Output of a DFT surrogate (not first-principles results).

[ML-DFT (r2SCAN)] Mg5RhAu6 (space group Immm): states at Fermi level with spin-orbit coupling = 0.363 per eV per atom
[ML-DFT (r2SCAN)] CaSiPb(0001) surface (space group P6_3/mmc): tensile surface stress averaged over directions = 0.00 N/m
[ML-DFT (r2SCAN)] Ba2Pd3AlAs4 (barium palladium aluminum arsenide) (space group P-4m2): interband ε2 (1.25 eV) = 13.6
[ML-r2SCAN, of the electrons alone, at long wavelengths] BiInS3 (bismuth indium sulfide) (space group R3c): birefringence = 0.095
[ML-DFT (r2SCAN)] RbNaTiF6 (rubidium sodium titanium fluoride) (space group P2_1/c): volume = 15.4 Å³/atom
[ML-DFT (r2SCAN)] Ga7Se10 (gallium selenide) (space group R32), calculated at 300 K: four phonon percent of heat carrying phonons scattering = 8.9
[ML-DFT (r2SCAN)] Mg6Zn3Ga3Ir (space group P3m1): lowest plasmon = 13.3 eV
[ML-DFT (r2SCAN)] GeLaZn2 (space group P4/mmm): highest plasma frequency = 5.65 eV
[ML-DFT (r2SCAN)] intermetallic La2Ag2Sn3 (space group Cmcm): interband ε2 (3 eV) = 15.7
[ML-r2SCAN+U] Sr2Mn7InPO14 (space group P1): vibrational free energy (100 K) = 63.1 meV/atom
[ML-DFT (r2SCAN)] intermetallic GaTi2V (space group P4/mmm): reflectance (550 nm) = 52.6 %
[ML-DFT (r2SCAN)] AgMgMn4Se8 (space group F-43m): zero point energy = 27.4 meV/atom
[ML-r2SCAN+rVV10] Cs2KRhBr6 (cesium potassium rhodium bromide) (space group Fm-3m): distance to the next conduction band = 0.37 eV
[ML-DFT (r2SCAN)] ordered Rb0.4Na0.6TmO2 (space group Cm): elastic constant (C12) = 58 GPa
[ML-r2SCAN+rVV10] BaKSb (space group I4/mmm): vibrational free energy (600 K) = -262 meV/atom
[ML-DFT (r2SCAN)] HfMn4V6Ga4 (space group P1): largest atomic moment = 3.28 μB